# Neural-network predictions

- SnIr3 (I4/mmm): ML-r²SCAN cohesive energy with spin-orbit coupling 5.6 eV/atom
- monoclinic Ca1 Sc5 (Cm): ML-r²SCAN cohesive energy with spin-orbit coupling 3.6 eV/atom